Estimated by a model fitted to DFT

We ran ML-predicted r²SCAN+rVV10 on Fd-3m LuRh2(110) on Pm-3m TiRu(111) and found that its work of separation (WoS) is 4.6 J/m2.
We ran ML-predicted r²SCAN+rVV10 on tetragonal SrCu$_2$O$_2$ (100) on a tetragonal calcium tungstate (101) substrate and found that its work of separation (WoS) is 0.9 J/m2.